Machine-learning estimates, not calculations

Compound	Method	Work of interfacial separation [J m⁻²]
orthorhombic Ru<sub>2</sub>Si(100) on a monoclinic Ir<sub>4</sub>Si<sub>5</sub>(100) substrate	ML-r2SCAN+rVV10	4.16
Cmc21 Cs2Se3(010) on R-3m SrCN2(01-12)	ML-r2SCAN+rVV10	0.26
hexagonal chromium aluminum carbide (0001) on a tetragonal Pd<sub>4</sub>Se(100) substrate	ML-r2SCAN+rVV10	4.97
titanium dioxide (101) [I4<sub>1</sub>/amd] on a rhombohedral Sb<sub>2</sub>Te<sub>2</sub>Se(0001) substrate	ML-r2SCAN+rVV10	0.26